Estimates, from a fitted model

Table. ML-estimated isotropic shear modulus [gigapascals].
Ca2Si0.9Ge0.1, 24
La2Y3Ge2Pt2, 33
Mn2.43Fe0.47Ca0.12Cr0.2Sc1.78Si3O12, 72
V12Co3Ni, 90
Mg0.98Cr0.02O2H2, 37
Ta0.2Zr0.8C0.98, 190
CsNdS2O8, 22
SrH2C6SO4, 13
MnH2 (manganese dihydride), 45
Ho3Ga2Pt6, 60
Fe2Re2S9, 47
Mg0.96As0.04, 20
CuNiCl4, 12
Ti1.08Nb0.846Au0.054Cr4.02, 80
HfTi4C5 [I4/mmm], 180
I0.9Br0.1S1.92, 6.2
MnGaCu2, 43
Ta0.96Dy0.04C0.98, 210
Ni9FeSi3, 90
Sn0.4Ge0.6Se2 [P63/mmc], 13
Al5Mg, 27
Pd6As, 38
I2O7, 24
AuTeCu2, 21